tetragonal intermetallic SrFeRh [P4/nmm]
functional: ML-r2SCAN
imaginary part of the interband dielectric function at 1.25 eV: 24

Cu3GaGe [Pmmn]
functional: ML-r2SCAN
imaginary part of the interband dielectric function at 1.25 eV: 40

monoclinic intermetallic Sr₇Cu₂BiPd₆ [P2/m]
functional: ML-r2SCAN
imaginary part of the interband dielectric function at 1.25 eV: 19

TaMoIr6 [P4/mmm]
functional: ML-r2SCAN
imaginary part of the interband dielectric function at 1.25 eV: 43

cubic Zr₅Pt₃SeS₅ [P2₁3]
functional: ML-r2SCAN
imaginary part of the interband dielectric function at 1.25 eV: 14

monoclinic Cr₇Fe₁₄Ni₇MoRu [P2/m]
functional: ML-r2SCAN
imaginary part of the interband dielectric function at 1.25 eV: 42

cubic intermetallic ScHfCu₄ [F4̄3m]
functional: ML-r2SCAN
imaginary part of the interband dielectric function at 1.25 eV: 31

Hf6PdSb2 [P-62m]
functional: ML-r2SCAN
imaginary part of the interband dielectric function at 1.25 eV: 28

rhombohedral CdSc₄Sb₄S [R3m]
functional: ML-r²SCAN+rVV10
imaginary part of the interband dielectric function at 1.25 eV: 15

rhombohedral intermetallic NiIr₂Pd [R3̄m]
functional: ML-r2SCAN
imaginary part of the interband dielectric function at 1.25 eV: 52

cubic intermetallic Hf₄Os₃Ir [Im3̄m]
functional: ML-r2SCAN
imaginary part of the interband dielectric function at 1.25 eV: 20

CoPt3Te8 [P2/m]
functional: ML-r²SCAN+rVV10
imaginary part of the interband dielectric function at 1.25 eV: 31

Mg2Tc3Zn2 [Cmmm]
functional: ML-r2SCAN
imaginary part of the interband dielectric function at 1.25 eV: 37

tetragonal Cd₂Cu₄SnSb₃ (cadmium copper tin antimonide) [P4̄m2]
functional: ML-r2SCAN
imaginary part of the interband dielectric function at 1.25 eV: 17

tetragonal ordered TaW₀.₂Mo₀.₈ [P4/mmm]
functional: ML-r2SCAN
imaginary part of the interband dielectric function at 1.25 eV: 22

rhombohedral intermetallic Hf₃Sc₃Mn₂Rh₁₆ [R3m]
functional: ML-r2SCAN
imaginary part of the interband dielectric function at 1.25 eV: 49

tetragonal MgIr₅P (magnesium iridium phosphide) [P4/mmm]
functional: ML-r2SCAN
imaginary part of the interband dielectric function at 1.25 eV: 38

orthorhombic intermetallic Ba₃Er₃Al₈ [Immm]
functional: ML-r2SCAN
imaginary part of the interband dielectric function at 1.25 eV: 26

CuCoS4 [P2/m]
functional: ML-r2SCAN
imaginary part of the interband dielectric function at 1.25 eV: 8

orthorhombic La₄As₃S [Cmmm]
functional: ML-r²SCAN+rVV10
imaginary part of the interband dielectric function at 1.25 eV: 0.42

orthorhombic intermetallic Sc₁₂La₅Ag [Immm]
functional: ML-r2SCAN
imaginary part of the interband dielectric function at 1.25 eV: 35

Cu11Au7Si2 [P4/mmm]
functional: ML-r2SCAN
imaginary part of the interband dielectric function at 1.25 eV: 22

rhombohedral intermetallic Ca₃Ag₃Au [R3̄]
functional: ML-r2SCAN
imaginary part of the interband dielectric function at 1.25 eV: 25

orthorhombic intermetallic Yb₂Ga [Pnma]
functional: ML-r2SCAN
imaginary part of the interband dielectric function at 1.25 eV: 25